About these data: all values are estimated by a machine-learned model of the named method and are neither calculated nor measured. Some random noise has been added.

Property: minimum segregation energy (interface minus semiconductor interior, at the most favourable site); system: the ErLaO3/silicon(001) heterointerface hosting the Au_i defect (remark: an idealized interface; a learned potential made the glass); surrogate r²SCAN value: -2.03 eV.
Within surrogate HSE, the pair binding energy for neutral pair from neutral constituents (> 0 is attractive) for Zn in an interstitial position adjacent to substitutional Sr (Zn$_{\mathrm{i}}$–Sr$_{\mathrm{Ge}}$) in diamond-cubic germanium (Fd-3m) comes to 3.2 eV.
Surrogate r2SCAN+rVV10 work of separation (relaxed separated slabs minus the joined interface, per unit area, with the impurity on its preferred side) for titanium nitride (110) (rock salt type) coated with niobium(110), with 7.9 H atoms per square nanometre at the boundary (remark: this method has passed no lab check, and failed one on pairs that react): about 3.1 J/m2.
Based on surrogate HSE, the binding energy Eb (neutral defects, energy released on pairing) for the Ta_Ge–Be_Ge complex in zinc-blende Si0.5Ge0.5 (No. 216, alloy with ordered site occupancy) is estimated at 1.0 eV.
